Machine-learning estimates for materials that may not exist (not calculations).

ML-r²SCAN+rVV10 and r²SCAN gives Ba2CaTe3 [Immm] a ΣI_IR of 1063 km/mol.

ML-r²SCAN and HSE06 predicts that monoclinic Sr$_{2}$Ca(PO$_{4}$)$_{2}$ [C2/m] has a ΣI_IR of 7585 km/mol.

ML-r²SCAN+U and HSE06 predicts that triclinic RuPd$_{2}$GeSe$_{6}$ [P$\bar{1}$] has a ΣI_IR of 1256 km/mol.

ML-r²SCAN+U and HSE06 predicts that tetragonal Cs$_{3}$UO$_{4}$ [I4/mmm] has a ΣI_IR of 5299 km/mol.

ML-DFT-r2SCAN gives Zn10Si3O14F4 [Pnnm] a ΣI_IR of 14993 km/mol.

ML-r²SCAN+rVV10 and HSE06 gives rhombohedral CrGeSe$_{3}$ [R$\bar{3}$] a ΣI_IR of 573 km/mol.

ML-r²SCAN+U and HSE06 gives tetragonal Rb$_{3}$CrF$_{7}$ [P4/mbm] a ΣI_IR of 2709 km/mol.

ML-DFT-r2SCAN predicts that orthorhombic K$_{8}$NaTiCr$_{7}$O$_{17}$ [Pbcm] has a ΣI_IR of 18382 km/mol.

ML-r²SCAN+rVV10 and r²SCAN predicts that orthorhombic CaMgAs$_{4}$Se$_{4}$S$_{4}$ [Ibam] has a ΣI_IR of 6880 km/mol.

ML-DFT-r2SCAN gives hexagonal Na$_{3}$Y$_{3}$(BO$_{3}$)$_{4}$ [P6$_{3}$mc] a ΣI_IR of 16865 km/mol.

ML-DFT-r2SCAN predicts that rhombohedral Sr$_{7}$Zr(BO$_{3}$)$_{6}$ [R$\bar{3}$] has a ΣI_IR of 24638 km/mol.

ML-DFT-r2SCAN gives monoclinic Ca$_{2}$NbAsO$_{7}$ [P2/m] a ΣI_IR of 13128 km/mol.